| crystal | symmetry | system | method | migration energy [eV] |
|---|---|---|---|---|
| strontium oxide (SrO) | I-43m, no. 217 | interstitial strontium (Srᵢ) diffusion, ion charge: 2, path: the easiest | ML-HSE06 on a learned potential's paths | 0.45 |
| Al₂Ba₃As₄ | C2/c, no. 15 | Vac_As migration, ion charge: -3, path: the easiest | ML-HSE06 on a learned potential's paths | 0.96 |
| In₄Zn₂AlU₂Ca₂ | Im-3, no. 204 | Vac_Ca migration, path: the easiest | ML-r²SCAN on a learned potential's paths | 1.13 |
| NaLiZnP2O7 | P21/c | Zn migration by the vacancy mechanism, charge: 2, path: the easiest | ML-HSE06 on a learned potential's paths | 1.05 |